Estimated by a model fitted to DFT

Formula & Symmetry & Case & Theory & Remark & Result \\
\hline
InGaZnO4 & P2/m & Be replacing a Zn atom next to a Zn_Ga substitution, an ordered alloy & surrogate HSE06 & - & charge-neutral pair binding energy 0.25 eV \\
wurtzite GaN & P63mc & Ag replacing a Ga atom paired with Zn replacing a Ga atom & surrogate HSE06 & - & binding energy, neutral complex from neutral partners 0.54 eV \\
ZB GaAs & - & phosphorus at an arsenic site next to tellurium replacing an arsenic atom & ML-estimated HSE06 & - & reaction energy gain for P_As(0) + Te_As(+1) → P_As–Te_As(+1) 0.01 eV \\
monoclinic HfO2 & P21/c & interstitial Li next to interstitial Li & ML-HSE06 & shallow levels aren't counted & ε(+2/0) above the valence band maximum 4.99 eV \\